Formula  Symmetry  System  Functional  Enthalpy of dissolution of the solute from its elemental form [eV]
Bi  No. 166  zinc dissolved at low concentration  ML-r2SCAN+rVV10  0.89
Ti  P63/mmc  dilute Hf solute  ML-r2SCAN meta-GGA  0.19